Values estimated by a neural network for materials that may not exist (not first-principles results):

When Ti on Sc's site in Ba3ScBi3 [Cmce] is calculated with an ML model of the study of a defect (r2SCAN+rVV10, against HSE06's band edges) (remark: further charges may be stable), the formation energy of the defect with the Fermi level at mid-gap, under growth conditions that favour it is 0.68 eV. We ran ML-r2SCAN+rVV10 with HSE06 band edges on P on Te's site in CdInPTe [R3m] (in the growth that favours it most) (remark: further charges may be stable) and found that its defect formation energy with E_F halfway between the VBM and CBM is 0.41 eV.